Rough figures, taken from calculations and perturbed at random

When an O_i interstitial beside titanium substituting for hafnium in HfO2 in Pca21 is calculated with approximate HSE06, the binding energy of the neutral pair is 0.49 eV.